ML estimates for real and hypothetical materials (not calculations).

LiCaSb (Pnma), interstitial Ga by an ML model of the study of a defect (r²SCAN+rVV10, against HSE06's band edges) (remark: further charges may be stable) => defect formation enthalpy at mid-gap E<sub>F</sub> under the growth conditions most favourable to the defect 2.34 eV
GaAs0.6875Sb0.3125/InAs on GaAs(001) by ML-HSE06 with spin–orbit coupling (remark: this method failed a lab check) => ΔE<sub>v</sub> (GaAs<sub>0.6875</sub>Sb<sub>0.3125</sub> relative to InAs) 0.12 eV
amorphous Fe82Nb11Ge7 oxide by ML-r²SCAN+rVV10 (remark: a learned potential made the glass) => elastic modulus (E) 95 GPa
Mg6PdGa (I4/mmm) by ML-r2SCAN => enthalpy of formation -0.21 eV atom⁻¹
Ca3Be2Si4 (C2/m), neutral Be vacancy, Be-rich by ML-r2SCAN => defect formation enthalpy ΔH<sub>f</sub> 1.29 eV
amorphous N33B32Si24Y11 oxide by ML-r2SCAN (remark: a learned potential made the glass) => static dielectric constant 6.22
TiCo<sub>5</sub>P<sub>4</sub>O<sub>17</sub> (Pmmm) by ML-r2SCAN => effective mass of holes 12.9 m0
Ho<sub>2</sub>Ni<sub>2</sub>Si (Cmmm) by ML-r2SCAN => B<sub>0</sub> 103 GPa
LiPt<sub>2</sub>V (R-3m), (0001) facet by ML-r2SCAN => work function Φ 3.52 eV
MgZnBiSbSe<sub>6</sub> (P-1) by ML-HSE06 => estimated energy gap 1.14 eV
CaDy<sub>2</sub>Te<sub>4</sub> (C2/m) by ML-r2SCAN => effective mass of holes 0.52 m0
InP/In<sub>0.25</sub>Ga<sub>0.75</sub>As<sub>0.6875</sub>Sb<sub>0.3125</sub> on a (001) InP substrate by ML-HSE06 with spin–orbit coupling (remark: this method failed a lab check) => ΔE<sub>v</sub> (InP relative to In<sub>0.25</sub>Ga<sub>0.75</sub>As<sub>0.6875</sub>Sb<sub>0.3125</sub>) -0.76 eV